triclinic PbFeCr₂F₈ [P1̄]
functional: ML-HSE06, on the structure from r2SCAN+U
optical permittivity ε_opt: 2.69

tetragonal AgCuAl₂Se₄ [I4̄2m]
functional: ML-r2SCAN
optical permittivity ε_opt: 6.68

orthorhombic LaAsS₃ [Pnma]
functional: ML-r2SCAN
optical permittivity ε_opt: 8.8

orthorhombic BaAl₄S₇ [Pmn2₁]
functional: ML-r2SCAN
optical permittivity ε_opt: 4.48